ML estimates for possibly hypothetical materials (not calculations):

Calculations on CsTa4Cr3As2O19 (P-1) with ML-HSE06 yield a predicted electronic band gap of 2.88 eV. Calculations on Pb3Hf2O7 (Cmce) with ML-HSE06, on the structure from r2SCAN+rVV10 yield an optical dielectric constant ε_∞ calculated with HSE06 of 5.29. Calculations on cubic TmAu(111) grown on WC-type MoP(0001) with ML-r2SCAN+rVV10 (remark: this method failed a lab check) yield a work of separation of 3.49 J/m2. Calculations on β-AlGaO3/β-Al0.25In0.25Ga1.5O3 on β-Ga2O3(001) with an ML model of a dielectric-dependent hybrid + spin-orbit coupling (remark: this method failed a lab check) yield a conduction band offset (β-Al0.25In0.25Ga1.5O3 relative to β-AlGaO3) of -0.89 eV. With ML-HSE06, we obtain for Rb4IBr2Cl (Imma) an optical permittivity ε_opt of 2.45. With ML-r2SCAN, we obtain for Ti5Sn5Bi6SeO(212) (P4/mmm) a specific surface energy of 0.34 J/m2. With ML-r2SCAN, we obtain for the (010) surface of BaLa(BO3)2 (C2/c) a WF of 5.81 eV. Calculations on the Cu(001)/Nb-ended Nb2AlC(0001) interface with ML-r2SCAN+rVV10 (remark: this method failed a lab check) yield a work of separation of 4.33 J/m2. Calculations on Be7Ge11C4N14 (Pmc21) with ML-r2SCAN yield a m_e* of 0.38 m_0. With ML-r2SCAN+rVV10, we obtain for Cs3RbNa4Cu4Cl16 (P-1) a formation energy from the elements of -1.62 eV atom⁻¹. With ML-r2SCAN+rVV10, we obtain for melt-quenched amorphous ZnGaSiWOx (Zn:Ga:Si:W = 37:26:22:15) (remark: a learned potential made the glass) a ΔE_f of -2.16 eV atom⁻¹. With ML-r2SCAN, we obtain for HfTa3Mn3B3Pd5(013) (Imma) a specific surface energy of 2.22 J/m2. Calculations on SrAu2In2 (C2/m) with ML-r2SCAN yield a bare plasma frequency ω_pl of 4.99 eV. With ML-r2SCAN+rVV10, we obtain for Tl3Ce2ScSe6 (C2/m) a formation energy from the elements of -1.54 eV atom⁻¹. With ML-DD-RSH-CAM, we obtain for the point defect Se_Os in GeOsSe (P21/c) (remark: further charges may be stable) a trap level E_t − E_v (+/0) of 0.59 eV. Calculations on NiCuBi2(211) (P4/mbm) with ML-r2SCAN yield a specific surface energy of 0.52 J/m2. Calculations on Na2Pd3Ga4 (Fmmm) with ML-r2SCAN yield a predicted electronic band gap of 0.00 eV. Calculations on WSO4(100) (C2/m) (from the bulk band edges) with ML-HSE06 yield an ionisation energy of 6.20 eV. Calculations on the InAs–In0.625Ga0.375As0.4375Sb0.5625 heterointerface (substrate: In0.5Al0.5As0.625Sb0.375(001)) with ML-HSE06 + spin-orbit coupling (remark: this method failed a lab check) yield a valence band offset (InAs relative to In0.625Ga0.375As0.4375Sb0.5625) of -0.48 eV. With ML-r2SCAN with HSE06 band edges, we obtain for Si(111) covered by Nb3Sb, with interfacial Zr (remark: this method failed a lab check) an n-type barrier height of 0.29 eV. With ML-r2SCAN, we obtain for 6H-SiC(000-1) covered by α-FeSi2 an interfacial energy γ of 1.47 J/m2. Calculations on SrCa2I6 (P-1) with ML-r2SCAN and r2SCAN+rVV10 yield a low-frequency dielectric constant of 6.6. With ML-r2SCAN, we obtain for MgTeO3 (Pnma) (remark: without LO-TO splitting) a maximum zone-center phonon frequency (no LO-TO splitting) of 722 cm-1. Calculations on CeNb2V2C5 (P4/mcc) with ML-r2SCAN yield a bare plasma frequency ω_pl of 2.70 eV.